{"compound": "Pd4CuSi2(001) slab", "space_group": "P4_2/mnm, No. 136", "method": "ML-DFT-r2SCAN", "surface energy σ [J/m²]": 1.5}
{"compound": "WSc2(131) slab", "space_group": "Cccm, No. 66", "method": "ML-DFT-r2SCAN", "surface energy σ [J/m²]": 1.6}